Compound & Symmetry & Functional & Volume [Å³ per atom] \\
\hline
HfO(NO3)2 & P-421c & ML-r2SCAN+rVV10 & 13.5 \\
CaPbIn2 & I4/mmm & ML-r²SCAN & 27.6 \\
ZrTi$_3$O$_8$ & C2, No. 5 & ML-r²SCAN & 10.9 \\
Ga18Si4SnGe3W6 & P-1 & ML-r²SCAN & 17.0 \\
TiMgScN$_3$ & Imm2, No. 44 & ML-r²SCAN & 10.24 \\
Fr3Rb3In4Cl18 & C2/m & ML-r2SCAN+rVV10 & 33.1 \\
Al$_2$CaO & P4/nmm, No. 129 & ML-r²SCAN & 17.0 \\
ZrRe & Immm & ML-r²SCAN & 18.3 \\